(01-11) Ti2Zn3Mo4 surface [P-3m1]
functional: ML-r²SCAN+rVV10
γ_surf: 2.60 J m-2

(10-10) NaZn2F6 surface [P-31m]
functional: ML-r²SCAN
γ_surf: 0.42 J m-2

(111) Hf2Ga2In surface [Fdd2]
functional: ML-r²SCAN
γ_surf: 1.51 J m-2

(010) Co8Cu8SiNi7Ge16 surface [Amm2]
functional: ML-r²SCAN
γ_surf: 1.38 J m-2

Ti8GeC4 [I4/m], (101) surface
functional: ML-r²SCAN
γ_surf: 2.31 J m-2

TiTcGa [I4mm], (110) surface
functional: ML-r²SCAN+rVV10
γ_surf: 2.39 J m-2

(101) HfMnTe3 surface [Pnma]
functional: ML-r²SCAN+rVV10
γ_surf: 0.35 J m-2

(001) Ni2Zn surface [I4/mcm]
functional: ML-GGA-PBEsol
γ_surf: 2.13 J m-2